Surrogate-model predictions

- Pm-3m NiAl(110) on Fm-3m YH2(110): estimated r²SCAN+rVV10 work per unit area to separate the interface into two free surfaces 1.87 J/m2